Estimates, from a fitted model

For each compound: ML-estimated lattice parameter a [Angstrom]; ML-estimated bulk modulus [GPa]; ML-estimated Young modulus [GPa]; ML-estimated mean atomic volume [Å³]; ML-estimated thermal conductivity [W/(cm K)]
CInSc2 MAX phase: 3.37 100 143 18.1 0.27
ClAu3B2 [P6/mmm]: 5.29 88 65 16.3 0.17
IrPt2 [P6_3/mmc, hexagonal]: 3.09 309 277 14.6 0.64
BaCoEuO4 [I4/mmm, tetragonal]: 4.34 114 135 14.1 0.029
As2HoSrZn [P-3m1, trigonal]: 4.43 58 99 24 0.021
Hf6OsBi2 [P-62m]: 7.7 128 159 22 0.09
KN4Ni3 [Pm-3n, cubic]: 5.89 77 97 13.3 0.16
MnO4Y2 [Fd-3m, cubic]: 9.0 144 149 14.0 0.050
Y1.9Sm0.1InNi1.78 [P4/mbm, tetragonal]: 7.7 79 97 21 0.16
YNi4.58Ga0.42 [P6/mmm, hexagonal]: 5.19 150 180 13.7 0.21
NbGeRu2 [Fm-3m]: 6.11 256 298 14.4 0.074
Ba2CoMo2Ni2O2 [I4/mmm, tetragonal]: 4.72 96 105 17.5 0.024
ZrNiGe [P4/nmm]: 4.85 159 224 15.6 0.066
Ge16Ru4Yb3 [I4/mmm, tetragonal]: 7.3 107 128 17.9 0.045
P2Pd2Zr [I4/mmm, tetragonal]: 3.93 148 136 15.3 0.15
Tb2Ti3CuO10 [I4/mmm]: 4.90 166 198 11.5 0.021
K7CaLu2La3.75B11.25O30 [R32]: 10.9 63 78 14.1 0.017
Cr13Nd3O2 [P6/mmm, hexagonal]: 6.31 128 157 14.8 0.052
CrF6FeK [Fd-3m, cubic]: 10.4 60 64 14.0 0.018
Fe0.7BRu1.3 [I4/mcm, tetragonal]: 6.4 296 323 10.5 0.16
AsAuTl [F-43m, cubic]: 7.0 54 54 24 0.024
BaCa2La2O6 [I4/mmm, tetragonal]: 4.86 94 132 16.8 0.016
Pt3Ba2O2 [R-3m]: 5.24 107 99 19.3 0.043
Ag2AlF6Li [P-3m1, trigonal]: 5.22 68 74 11.6 0.013